Surrogate-model predictions

PtSb(10-10) [P63/mmc] grown on BaTiO3(100) [Amm2] by surrogate r2SCAN+rVV10 (remark: this method failed a lab check: work of separation) -> work of separation W_sep 0.65 J m-2
LiGa(100) [Fd-3m] grown on TiAlN2(110) [P4/mmm] [rock salt (100)] by surrogate r2SCAN+rVV10 -> work of separation W_sep 1.29 J m-2
F-43m InP(110) on Pnnm CaCl2(110) by surrogate r2SCAN+rVV10 -> work of separation W_sep 0.35 J m-2
WN(10-12) [P-6m2] grown on Bi4Se3(0001) [R-3m] by surrogate r2SCAN+rVV10 -> work of separation W_sep 2.31 J m-2
I-42d ZnSnSb2(110) on Pm-3m CsBr(110) by surrogate r2SCAN+rVV10 -> work of separation W_sep 0.26 J m-2
Ti8Se3(001) [C2/m] grown on Ir(110) [Fm-3m] by surrogate r2SCAN+rVV10 -> work of separation W_sep 5.11 J m-2
Pt(001) on SnO2(101) (rutile structure) by surrogate r2SCAN+rVV10 (remark: this method failed a lab check: a work of adhesion's change between two substrates) -> work of separation W_sep 2.06 J m-2
Ta(110) coating on zinc blende-type SiC(110) by surrogate r2SCAN+rVV10 (remark: this method failed its lab check) -> work of separation W_sep 4.07 J m-2
HgF2(110) [Fm-3m] grown on Ho2O2Se(01-11) [P-3m1] by surrogate r2SCAN+rVV10 -> work of separation W_sep 1.58 J m-2
CuAu(101) on C(111) (diamond structure) by surrogate r2SCAN+rVV10 (remark: this method failed its lab check) -> work of separation W_sep 1.17 J m-2
NbAu2(10-10) [P6/mmm] grown on AgBr(100) [Fm-3m] by surrogate r2SCAN+rVV10 (remark: this method failed a lab check: work of separation) -> work of separation W_sep 2.03 J m-2
Cu3Al(100) [Pmmn] grown on Hf2S(0001) [P63/mmc] by surrogate r2SCAN+rVV10 -> work of separation W_sep 3.7 J m-2
Re(0001) coating on WB(112) by surrogate r2SCAN+rVV10 (remark: this method has passed no lab check, and failed one on pairs that react) -> work of separation W_sep 4.99 J m-2
Cu3Al(100) [Pmmn] grown on TiGe2(010) [Fddd] by surrogate r2SCAN+rVV10 -> work of separation W_sep 2.33 J m-2
V(111) [Im-3m] grown on HfSi2(021) [Cmcm] by surrogate r2SCAN+rVV10 -> work of separation W_sep 4.75 J m-2
Hf3Al3C5(0001) [P63/mmc] grown on SiO2(101) [I-42d] by surrogate r2SCAN+rVV10 (remark: this method failed a lab check: work of separation) -> work of separation W_sep 2.69 J m-2
MnAl(001) [P4/mmm] grown on MgO(100) [Fm-3m] by surrogate r2SCAN+rVV10 (remark: this method failed a lab check: work of separation) -> work of separation W_sep 0.97 J m-2
Fm-3m Au(110) on Pm-3n Nb3Au(100) by surrogate r2SCAN+rVV10 -> work of separation W_sep 3.84 J m-2
CoAl(100) [Pm-3m] grown on LaH2(111) [Fm-3m] by surrogate r2SCAN+rVV10 -> work of separation W_sep 3.25 J m-2
La2SiO5(10-1) [P21/c] grown on BaTiF6(01-12) [R-3m] by surrogate r2SCAN+rVV10 -> work of separation W_sep 0.81 J m-2
ThRh3(111) [Pm-3m] grown on Hf3Al3C5(0001) [P63/mmc] by surrogate r2SCAN+rVV10 -> work of separation W_sep 3.7 J m-2
Ni(100) [Fm-3m] grown on GeO2(10-11) [P3121] by surrogate r2SCAN+rVV10 (remark: this method failed a lab check: work of separation) -> work of separation W_sep 2.05 J m-2
Co2FeAl(100) [Fm-3m] grown on LiF(100) [Fm-3m] by surrogate r2SCAN+rVV10 (remark: this method failed a lab check: work of separation) -> work of separation W_sep 0.97 J m-2
WC(10-10) [P-6m2] grown on PdSi(111) [Pnma] by surrogate r2SCAN+rVV10 -> work of separation W_sep 3.07 J m-2
P63/mmc Ti(0001) on F-43m AlAs(110) by surrogate r2SCAN+rVV10 (remark: this method failed a lab check: work of separation) -> work of separation W_sep 2.55 J m-2
K(110) coating on LaGaO3(100) by surrogate r2SCAN+rVV10 (remark: this method failed a lab check: a work of adhesion's change between two substrates) -> work of separation W_sep 0.76 J m-2
C2/m CuAl(11-2) on P6/mmm YCu5(11-21) by surrogate r2SCAN+rVV10 -> work of separation W_sep 2.96 J m-2
Pnma YAlO3(100) on R-3c AlF3(01-12) by surrogate r2SCAN+rVV10 -> work of separation W_sep 1.66 J m-2
P6/mmm AlB2(0001) on P21212 Pd7Se4(110) by surrogate r2SCAN+rVV10 -> work of separation W_sep 3.26 J m-2
Fdd2 Y3Ge5(011) on Fm-3m RbH(110) by surrogate r2SCAN+rVV10 (remark: this method failed a lab check: work of separation) -> work of separation W_sep 0.89 J m-2
V3Sb(110) [Pm-3n] grown on Ga(111) [Cmce] by surrogate r2SCAN+rVV10 -> work of separation W_sep 4.67 J m-2
P6/mmm YSi2(10-10) on R-3m Pt2Te3(0001) by surrogate r2SCAN+rVV10 -> work of separation W_sep 0.49 J m-2